Estimated by a model fitted to DFT

HfO2 (Pca21), In-on-Hf substitution immediately neighbouring interstitial H / surrogate HSE06 (remark: shallow levels aren't counted) / 0/-2 level, VBM-referenced 4.23 eV